Rough figures, taken from calculations and perturbed at random

approximate HSE06 gives Bi on Ge's site next to C on Ge's site in diamond-cubic Ge [Fd-3m] a transition level ε(0/1-) measured from the VBM of 0.81 eV. approximate HSE06 predicts that Al on Zn's site next to In on Zn's site in zinc-blende ZnSe [F-43m] has a complex binding energy for E_F at the VBM (positive if bound) of -0.55 eV. approximate HSE06 predicts that a defect pair of chlorine substituting for tellurium and chlorine substituting for tellurium (Cl_{Te}–Cl_{Te}) in ZnTe [F4̄3m, No. 216] (remark: the host may rearrange around Cl_Te–Cl_Te(-2); the host may rearrange around Cl_Te(-1)) has a complex binding energy for Cl_{Te}¹⁻ + Cl_{Te}¹⁻ -> (Cl_{Te}-Cl_{Te})²⁻ (positive if bound) of 0.08 eV. approximate HSE06 predicts that an oxygen divacancy (Va_{O}–Va_{O}) in baddeleyite (ZrO₂) has a complex binding energy for Va_{O}¹⁻ + Va_{O}⁰ -> (Va_{O}-Va_{O})¹⁻ (positive if bound) of 0.13 eV. approximate HSE06 predicts that a defect pair of phosphorus substituting for germanium and the oxygen interstitial (P_{Ge}–Oᵢ) in zinc blende Si₀.₅Ge₀.₅ (ordered arrangement of the alloy atoms) has a transition level ε(1+/1-) measured down from the CBM of 0 eV. approximate HSE06 predicts that Fe migration by the vacancy mechanism in GaAs [F-43m] (zinc-blende, on Ga's site, paired with a vacancy of Ga, charge -3, unpaired electrons: 5) has an energy barrier for three-dimensional migration of 2.17 eV. approximate HSE06 gives a defect pair of carbon substituting for oxygen and carbon substituting for oxygen (C_{O}–C_{O}) in alpha-Al₂O₃ (remark: C_O–C_O(+6) may not be converged; a level of C_O–C_O may be missing) a complex binding energy for C_{O}³⁺ + C_{O}³⁺ -> (C_{O}-C_{O})⁶⁺ (positive if bound) of 0.24 eV. approximate r2SCAN gives Cr migration by the interstitial mechanism in ZnO [P63mc] (wurtzite, charge +3, unpaired electrons: 3) a migration barrier in the (0 0 1) plane of 1.12 eV. approximate HSE06 predicts that a defect pair of strontium substituting for lanthanum and a vacant oxygen site (Sr_{La}–Va_{O}) in rhombohedral perovskite AlLaO₃ has a transition level ε(1+/0) measured from the VBM of 4.4 eV. approximate HSE06 gives Mo migration by the interstitial mechanism in SnO [P4/nmm] (tetragonal, charge +2, unpaired electrons: 2) (remark: The search reached its limit of time before it had tried every likely hop, so a lower path is likelier than usual) a migration barrier in the (0 0 1) plane of 1.85 eV. approximate HSE06 gives a defect pair of nitrogen substituting for carbon and a vacant carbon site (N_{C}–Va_{C}) in 3C-SiC [F4̄3m, No. 216] a transition level ε(2+/1+) measured from the VBM of 1.32 eV. approximate r2SCAN predicts that interstitial chlorine (Clᵢ) diffusion in bixbyite Sc₂O₃ (1+ charge state) has an energy barrier for three-dimensional migration of 1.87 eV. approximate HSE06 gives a defect pair of carbon substituting for phosphorus and a vacant indium site (C_{P}–Va_{In}) in zinc blende InP [F4̄3m, No. 216] (remark: C_P–v_In(0) can rearrange into a lower defect; C_P–v_In can rearrange into a lower defect; v_In(0) can rearrange into a lower defect; the host may rearrange around v_In(0); v_In can rearrange into a lower defect) a complex binding energy for neutral pair from neutral constituents (positive if bound) of 2 eV. approximate HSE06 predicts that a defect pair of magnesium substituting for hafnium and nitrogen substituting for oxygen (Mg_{Hf}–N_{O}) in monoclinic HfO₂ (remark: the host may rearrange around Mg_Hf–N_O(+5); Mg_Hf–N_O(+5) may not be converged; Mg_Hf–N_O(+3) has rearranged away from the named sites) has a transition level ε(5+/3+) measured from the VBM of 0.69 eV. approximate HSE06 predicts that O on As's site next to interstitial H in zinc-blende AlAs [F-43m] has a complex binding energy for neutral pair from neutral constituents (positive if bound) of 2.89 eV. approximate HSE06 predicts that a defect pair of phosphorus substituting for selenium and a vacant selenium site (P_{Se}–Va_{Se}) in 2H-WSe₂ has a transition level ε(0/1-) measured from the VBM of -0.04 eV. approximate HSE06 gives a defect pair of beryllium substituting for gallium and silicon substituting for gallium (Be_{Ga}–Si_{Ga}) in CuAu-type In₀.₅Ga₀.₅As (ordered arrangement of the alloy atoms) (remark: Be_Ga–Si_Ga(0) can rearrange into a lower defect) a complex binding energy for neutral pair from neutral constituents (positive if bound) of 1.32 eV. approximate HSE06 gives a defect pair of rhenium substituting for molybdenum and a vacant molybdenum site (Re_{Mo}–Va_{Mo}) in 2H-MoS₂ [P6₃/mmc, No. 194] (remark: the donor level of Re_Mo is probably too deep) a complex binding energy for Re_{Mo}⁰ + Va_{Mo}²⁻ -> (Re_{Mo}-Va_{Mo})²⁻ (positive if bound) of 1.02 eV. approximate HSE06 predicts that a defect pair of gallium substituting for hafnium and a vacant oxygen site (Ga_{Hf}–Va_{O}) in ordered Hf₀.₅Zr₀.₅O₂ [Pc, No. 7] (ordered arrangement of the alloy atoms) has a transition level ε(1-/2-) measured from the VBM of 4.95 eV. approximate HSE06 predicts that a defect pair of carbon substituting for arsenic and the hydrogen interstitial (C_{As}–Hᵢ) in cubic BAs [F4̄3m, No. 216] has a transition level ε(0/1-) measured from the VBM of 1.03 eV. approximate r2SCAN gives Fe migration by the interstitial mechanism in In2O3 [Ia-3] (bixbyite, charge +3, unpaired electrons: 5) an energy barrier for three-dimensional migration of 1.16 eV. approximate HSE06 predicts that a defect pair of aluminum substituting for gallium and the fluorine interstitial (Al_{Ga}–Fᵢ) in wurtzite GaN (remark: Al_Ga–F_i can rearrange into a lower defect; F_i can rearrange into a lower defect) has a complex binding energy for neutral pair from neutral constituents (positive if bound) of 0.03 eV. approximate HSE06 gives a defect pair of magnesium substituting for silicon and the copper interstitial (Mg_{Si}–Cuᵢ) in low quartz (SiO₂) (remark: Mg_Si–Cu_i can rearrange into a lower defect; the host may rearrange around Mg_Si(0)) a complex binding energy for Mg_{Si}⁰ + Cuᵢ²⁺ -> (Mg_{Si}-Cuᵢ)²⁺ (positive if bound) of 2.03 eV. approximate HSE06 gives interstitial palladium (Pdᵢ) diffusion in orthorhombic Si₂N₂O (1+ charge state, unpaired electrons: 1) a migration barrier along [0 0 1] of 0.17 eV. approximate HSE06 predicts that a defect pair of nitrogen substituting for oxygen and niobium substituting for tin (N_{O}–Nb_{Sn}) in cassiterite (SnO₂) has a complex binding energy for N_{O}⁰ + Nb_{Sn}¹⁺ -> (N_{O}-Nb_{Sn})¹⁺ (positive if bound) of -0.31 eV. approximate r2SCAN predicts that interstitial bromine (Brᵢ) diffusion in bulk 2H-WS₂ (1- charge state) (remark: r2SCAN's barrier changed by -0.40 eV from the smaller supercell to the larger, so it may not be converged in the cell's size) has a migration barrier in the (0 0 1) plane of 1.84 eV. approximate HSE06 gives C on O's site next to Mg on Ga's site in beta-Ga2O3 [C2/m] (remark: C_O–Mg_Ga(+5) has rearranged away from the named sites; C_O–Mg_Ga(+5) may not be converged; the host may rearrange around C_O–Mg_Ga(+5); C_O(+5) may not be converged) a complex binding energy for C_{O}⁵⁺ + Mg_{Ga}⁰ -> (C_{O}-Mg_{Ga})⁵⁺ (positive if bound) of 3.83 eV. approximate HSE06 predicts that C on N's site next to Mg on Al's site in wurtzite AlN [P63mc] has a complex binding energy for C_{N}¹⁺ + Mg_{Al}¹⁻ -> (C_{N}-Mg_{Al})⁰ (positive if bound) of 1.11 eV. approximate r2SCAN gives platinum-vacancy-assisted migration of platinum-site rhenium in fcc Pt an energy barrier for three-dimensional migration of 2.75 eV. approximate HSE06 predicts that Si on Hf's site next to a vacancy of O in HfSiO4 [I41/amd] has a transition level ε(2+/0) measured from the VBM of 3.86 eV. approximate r2SCAN predicts that copper-vacancy-assisted migration of copper-site platinum in fcc Cu has an energy barrier for three-dimensional migration of 1.4 eV. approximate HSE06 predicts that a defect pair of cadmium substituting for gallium and zinc substituting for gallium (Cd_{Ga}–Zn_{Ga}) in 3C-GaP has a complex binding energy for E_F at midgap (positive if bound) of -0.38 eV.